Estimates for ideal, clean interfaces

{"formula": "Nb3Sn(110)/PrH2(110) interface", "xc": "ML-estimated r2SCAN+rVV10", "ideal work of separation [J/m2]": 2.45}
{"formula": "HfH2(101)/PtSi(011) interface", "xc": "ML-estimated r2SCAN+rVV10", "ideal work of separation [J/m2]": 2.55}
{"formula": "Pd(001) bonded to LaGaO3(120)", "xc": "ML-estimated r2SCAN+rVV10", "remark": "this method failed a lab check: a work of adhesion's change between two substrates", "ideal work of separation [J/m2]": 1.42}
{"formula": "V(100)/OsAs2(010) interface", "xc": "ML-estimated r2SCAN+rVV10", "remark": "this method failed a lab check: work of separation", "ideal work of separation [J/m2]": 3.94}
{"formula": "Er(0001)/MnGa(001) interface", "xc": "ML-estimated r2SCAN+rVV10", "ideal work of separation [J/m2]": 3.1}
{"formula": "TiSi(001)/LiGa(111) interface", "xc": "ML-estimated r2SCAN+rVV10", "ideal work of separation [J/m2]": 1.54}
{"formula": "ScSe(100)/SiGe(110) interface", "xc": "ML-estimated r2SCAN+rVV10", "remark": "this method failed a lab check: work of separation", "ideal work of separation [J/m2]": 1.7}
{"formula": "Ge2As2Te5(0001)/SnS2(0001) interface", "xc": "ML-estimated r2SCAN+rVV10", "ideal work of separation [J/m2]": 0.25}
{"formula": "Sc3InN(110)/HoHg(111) interface", "xc": "ML-estimated r2SCAN+rVV10", "ideal work of separation [J/m2]": 2.34}
{"formula": "Li(100)/ScB12(100) interface", "xc": "ML-estimated r2SCAN+rVV10", "ideal work of separation [J/m2]": 2.72}
{"formula": "Ru5Si3(010)/RuB2(110) interface", "xc": "ML-estimated r2SCAN+rVV10", "ideal work of separation [J/m2]": 4.59}
{"formula": "Pa-3 PdAs2(100) on P21/c As2Se3(010)", "xc": "ML-estimated r2SCAN+rVV10", "remark": "this method failed a lab check: work of separation", "ideal work of separation [J/m2]": 0.39}
{"formula": "InPO4(011)/ZnGa2S4(100) interface", "xc": "ML-estimated r2SCAN+rVV10", "ideal work of separation [J/m2]": 1.06}
{"formula": "Pb(100)/TmTl(100) interface", "xc": "ML-estimated r2SCAN+rVV10", "ideal work of separation [J/m2]": 1.86}
{"formula": "Cs2GeF6(110)/KCl(110) interface", "xc": "ML-estimated r2SCAN+rVV10", "ideal work of separation [J/m2]": 0.38}
{"formula": "P-31c Ti6O(10-10) on Cmcm ZrSi(001)", "xc": "ML-estimated r2SCAN+rVV10", "ideal work of separation [J/m2]": 3.47}
{"formula": "FeCo(110)/TaMoN(001) interface", "xc": "ML-estimated r2SCAN+rVV10", "ideal work of separation [J/m2]": 2.41}
{"formula": "P6222 NbSi2(0001) on Pm-3m Ni3Si(110)", "xc": "ML-estimated r2SCAN+rVV10", "ideal work of separation [J/m2]": 4.93}
{"formula": "Cr5B3(101)/CaGeN2(001) interface", "xc": "ML-estimated r2SCAN+rVV10", "remark": "this method failed a lab check: work of separation", "ideal work of separation [J/m2]": 3.34}
{"formula": "MoC(11-20)/MgCN2(01-12) interface", "xc": "ML-estimated r2SCAN+rVV10", "remark": "this method failed a lab check: work of separation", "ideal work of separation [J/m2]": 1.44}
{"formula": "Cu(001) bonded to quartz-structured SiO2(0001)", "xc": "ML-estimated r2SCAN+rVV10", "remark": "this method failed a lab check: a work of adhesion's change between two substrates", "ideal work of separation [J/m2]": 0.37}
{"formula": "NiSb(0001)/Pt(110) interface", "xc": "ML-estimated r2SCAN+rVV10", "ideal work of separation [J/m2]": 4.09}
{"formula": "PrN(100)/CoO(100) interface", "xc": "ML-estimated r2SCAN+rVV10", "ideal work of separation [J/m2]": 1.11}
{"formula": "NbAs(001)/Zr2Se(110) interface", "xc": "ML-estimated r2SCAN+rVV10", "ideal work of separation [J/m2]": 3.91}
{"formula": "Cr2AlC(0001)/MoSi2(110) interface", "xc": "ML-estimated r2SCAN+rVV10", "ideal work of separation [J/m2]": 5.02}
{"formula": "As(0001)/ZrGe(110) interface", "xc": "ML-estimated r2SCAN+rVV10", "ideal work of separation [J/m2]": 1.03}
{"formula": "Ru(0001) bonded to MoB2(10−14)", "xc": "ML-estimated r2SCAN+rVV10", "remark": "this method has passed no lab check, and failed one on pairs that react", "ideal work of separation [J/m2]": 4.28}
{"formula": "Fd-3m YNi2(100) on I4/mmm In(110)", "xc": "ML-estimated r2SCAN+rVV10", "ideal work of separation [J/m2]": 2.5}
{"formula": "Pm-3m ScPt3(110) on Pnma SrIn2O4(001)", "xc": "ML-estimated r2SCAN+rVV10", "remark": "this method failed a lab check: work of separation", "ideal work of separation [J/m2]": 1.9}
{"formula": "W5Si3(101)/W2C(010) interface", "xc": "ML-estimated r2SCAN+rVV10", "ideal work of separation [J/m2]": 5.47}
{"formula": "Fm-3m Rh(111) on P6222 NbGe2(0001)", "xc": "ML-estimated r2SCAN+rVV10", "ideal work of separation [J/m2]": 4.54}
{"formula": "Y(0001) bonded to CoSi(110)", "xc": "ML-estimated r2SCAN+rVV10", "remark": "this method has passed no lab check, and failed one on pairs that react", "ideal work of separation [J/m2]": 3.51}